In2Te2S (space group Pc, no. 7) was studied in ML-r²SCAN with spin–orbit coupling, where its r²SCAN bandgap including SOC equals 1.36 eV.
Within ML-r²SCAN with spin–orbit coupling, Cs2PbCdF6 (space group Fmmm) is found to have a r²SCAN bandgap including SOC of 3.80 eV.
barite-type RbClO4 was studied in ML-r²SCAN with spin–orbit coupling, where its r²SCAN bandgap including SOC equals 6.76 eV.
Within ML-r²SCAN with spin–orbit coupling, RbCaAl2In3Cl14 (space group Fmm2, no. 42) is found to have a r²SCAN bandgap including SOC of 2.92 eV.